These calculated values have been blurred a little, so none is exact

compound & space group & case & theory & remark & result \\
\hline
monoclinic HfO2 & - & Al_Hf substitution paired with a vacancy on the O site & approximate HSE06 & at or just beyond a band edge in HSE06 & position of the -2/-3 level above the VBM 5.67 eV \\
Hf0.5Zr0.5O2 in hafnia's polar orthorhombic form, with Hf and Zr in alternate (001) planes & - & La_Zr-Ti_Hf complex & approximate HSE06 & - & location of ε(0/-1) above the valence band edge 0.81 eV \\
wurtzite GaN & P63mc & Cd on the Ga sublattice and a single Li interstitial on neighbouring sites & approximate HSE06 & - & ε(+1/0) above the valence band maximum 0.25 eV \\